Machine-learning estimates, not calculations

Fm-3m Pt(110) on I4/mmm K2HgO2(001); surrogate r2SCAN+rVV10 (remark: this method failed a lab check: work of separation); work per unit area to separate the interface into two free surfaces: 0.55 J m-2
La(111) on scheelite-structured CaWO4(112); surrogate r2SCAN+rVV10 (remark: this method failed a lab check: a work of adhesion's change between two substrates); reversible work per unit area to separate the interface into two free surfaces: 1.18 J m-2